Machine-learning estimates, not calculations

With ML-estimated r2SCAN+rVV10, we obtain for Zn(0001) on B-ended TaB2(0001) (aluminium diboride structure) (remark: this method has passed no lab check, and failed one on pairs that react) an interfacial cleavage energy of 1.61 J/m². With ML-estimated r2SCAN+rVV10, we obtain for Al(111) on Ti-ended CaTiO3(010) (orthorhombic perovskite structure) (remark: this method failed a lab check: a work of adhesion's change between two substrates) an interfacial cleavage energy of 1.46 J/m².